Predictions of a model fitted to DFT (not simulated directly):

Calculations on NaCaPrF6 (Imm2, no. 44) with ML-r²SCAN yield a bulk modulus of 80 GPa.

With ML-r²SCAN, we obtain for Hg2CdZnSeS3 (Pmm2) a bulk modulus of 61 GPa.

Calculations on YMn4Al8 (I4/mmm) with ML-PBEsol yield a bulk modulus of 138 GPa.

Calculations on HfCrZn4 (F-43m, no. 216) with ML-r²SCAN yield a bulk modulus of 115 GPa.

With ML-r²SCAN+rVV10, we obtain for Sn2SiSe4 (P2_1/c, no. 14) a bulk modulus of 20 GPa.

Calculations on Ag22Ge4S9 (P1, no. 1) with ML-r²SCAN yield a bulk modulus of 49 GPa.

Calculations on KSmP2S6 (P21) with ML-r²SCAN+rVV10 yield a bulk modulus of 25 GPa.

With ML-r²SCAN+rVV10, we obtain for Sr6Bi2CoAs (P2_1/c, no. 14) a bulk modulus of 31 GPa.

With ML-r²SCAN, we obtain for Y2NiIr (P2_1/m, no. 11) a bulk modulus of 100 GPa.

With ML-r²SCAN+rVV10, we obtain for SiH3NdO7S (P41) a bulk modulus of 71 GPa.

Calculations on HfTaCuGe2 (P4/mbm, no. 127) with ML-r²SCAN yield a bulk modulus of 169 GPa.

Calculations on Ca3Ag2 (Imm2, no. 44) with ML-r²SCAN yield a bulk modulus of 32 GPa.